ML-HSE06 + spin-orbit coupling predicts that the interface of AlGaAs (Al fraction 0.125) with In$_{0.25}$Al$_{0.625}$Ga$_{0.125}$As grown on GaAs(001) (remark: this method failed a lab check) has an electron barrier from the first layer into the second of 0.17 eV.

ML-HSE06 + spin-orbit coupling predicts that the interface of In$_{0.875}$Ga$_{0.125}$As$_{0.4375}$P$_{0.5625}$ with AlPSb (Sb fraction 0.5) grown on InP(001) (remark: this method failed a lab check) has an electron barrier from the first layer into the second of 0.53 eV.